Approximate values from a learned model for materials that may not exist

When hexagonal Cr3Fe3Sn6BiAs2 (No. 189) is calculated with ML-DFT-r2SCAN, the rms band velocity at the Fermi level is 3.53 ×10⁵ m/s.

We ran ML-DFT-r2SCAN on tetragonal Zr10Ga2Sn3Pd (No. 140) and found that its transverse wave speed cT is 2.73 km/s.

When MnV2Cl6 (C2/m) is calculated with ML-r2SCAN+U, the total magnetic moment per atom is 0.000 μB per atom.

When Sr3GeN2 (P4/mbm) is calculated with ML-DFT-r2SCAN, the average interband ε₂ between 800 and 2500 nm is 3.9.

When triclinic La4Ti15In28Co3Au3 (No. 1) is calculated with ML-DFT-r2SCAN, the width of the hyperbolic region is 0.000 eV.

We ran ML-DFT-r2SCAN on tetragonal PtNiVO6 (No. 102) and found that its d ln μ/d ln V of the magnetic moment μ is 0.77.

When BaO-terminated BaTiO3 (001) with a Ti (0001) overlayer is calculated with ML-r2SCAN+rVV10 (remark: this method failed a lab check), the work of adhesion (capped at twice the metal surface energy) is 1.35 J m⁻².

When monoclinic BiSnF7 (No. 14) is calculated with ML-r2SCAN with spin–orbit coupling, the electronic band gap at the r2SCAN+SOC level is 4.14 eV.